# Neural-network predictions for real and hypothetical materials (not simulated directly)

C30H26CuN4O4 (P-1)
functional: ML-r²SCAN+rVV10
hole mass: 18.0 m_e